Estimated by a model fitted to DFT

At the ML-predicted r2SCAN+rVV10 level, a hexagonal Be (0001)/trigonal HfSe$_{2}$ (0001) stack (remark: this method failed a lab check: work of separation) shows a separation work of 0.37 J m⁻².

At the ML-predicted r2SCAN+rVV10 level, a tetragonal SnO$_{2}$ (101)/rhombohedral La$_{4}$Ti$_{3}$O$_{12}$ (01-12) stack shows a separation work of 1.41 J m⁻².

According to ML-predicted r2SCAN+rVV10, a trigonal Ti$_{2}$O (0001)/cubic TiN (100) stack has a separation work of 3.13 J m⁻².

At the ML-predicted r2SCAN+rVV10 level, a trigonal Ti$_{3}$O (0001)/rhombohedral InF$_{3}$ (0001) stack (remark: this method failed a lab check: work of separation) shows a separation work of 5.13 J m⁻².

According to ML-predicted r2SCAN+rVV10, R-3m BaGeF6(01-12) on P-4m2 AlGaAs2(100) [zincblende (110)] has a separation work of 0.6 J m⁻².

According to ML-predicted r2SCAN+rVV10, a cubic MgAg (110)/D03 LaMg$_{3}$ (111) stack has a separation work of 1.81 J m⁻².

At the ML-predicted r2SCAN+rVV10 level, a WC-type MoP (10-10)/tetragonal NbTe$_{4}$ (100) stack shows a separation work of 0.62 J m⁻².

At the ML-predicted r2SCAN+rVV10 level, Pnma ZrGe(010) on P6/mmm TaB2(0001) shows a separation work of 3.73 J m⁻².

According to ML-predicted r2SCAN+rVV10, an orthorhombic ScSi (010)/rhombohedral RbNdSe$_{2}$ (10-11) stack (remark: this method failed a lab check: work of separation) has a separation work of 0.68 J m⁻².

At the ML-predicted r2SCAN+rVV10 level, I4/mcm Ir3Si(101) on I4/mcm V5Si3(101) shows a separation work of 5.02 J m⁻².

At the ML-predicted r2SCAN+rVV10 level, the interface between Pb (111) and SnO$_{2}$ (101) (remark: this method failed a lab check: a work of adhesion's change between two substrates) shows an ideal work of separation (W$_{sep}$) of 1.01 J m⁻².

At the ML-predicted r2SCAN+rVV10 level, Pm-3m NiAl(111) on Fm-3m Ca(111) shows a separation work of 2.86 J m⁻².

According to ML-predicted r2SCAN+rVV10, a cubic TiC (100)/fcc Pb (111) stack has a separation work of 1.28 J m⁻².

At the ML-predicted r2SCAN+rVV10 level, a face-centered cubic Ag (100)/A15 Nb$_{3}$Au (110) stack shows a separation work of 2.93 J m⁻².

At the ML-predicted r2SCAN+rVV10 level, a zinc-blende BeTe (111)A/orthorhombic RuGa$_{2}$ (001) stack shows a separation work of 1.37 J m⁻².

According to ML-predicted r2SCAN+rVV10, a hexagonal Nb$_{5}$N$_{6}$ (0001)/cubic Si (111) stack (remark: this method failed a lab check: work of separation) has a separation work of 2.52 J m⁻².

At the ML-predicted r2SCAN+rVV10 level, the interface between Ce (001) and Y-terminated YB$_{2}$ (11−21) (remark: this method has passed no lab check, and failed one on pairs that react) shows an ideal work of separation (W$_{sep}$) of 1.91 J m⁻².

At the ML-predicted r2SCAN+rVV10 level, P-42m AgIn5Se8(001) on Pnnm FeSe2(101) shows a separation work of 0.61 J m⁻².

At the ML-predicted r2SCAN+rVV10 level, a cubic Ba$_{3}$SnO (100)/tetragonal ThOS (001) stack (remark: this method failed a lab check: work of separation) shows a separation work of 1.23 J m⁻².

According to ML-predicted r2SCAN+rVV10, a hexagonal BN (0001)/rhombohedral Sb$_{2}$Te$_{3}$ (0001) stack has a separation work of 0.26 J m⁻².

According to ML-predicted r2SCAN+rVV10, P63mc AlN(11-20) on R-3m Sr3V2O8(0001) has a separation work of 1.18 J m⁻².

According to ML-predicted r2SCAN+rVV10, a tetragonal HfSiS (001)/hexagonal Nb$_{5}$N$_{6}$ (10-10) stack has a separation work of 1.86 J m⁻².

At the ML-predicted r2SCAN+rVV10 level, a hexagonal Ti$_{2}$InN (10-10)/orthorhombic BaAg$_{2}$ (011) stack shows a separation work of 0.9 J m⁻².

At the ML-predicted r2SCAN+rVV10 level, a β-Mg$_{2}$Si (110)/orthorhombic KO (010) stack shows a separation work of 0.73 J m⁻².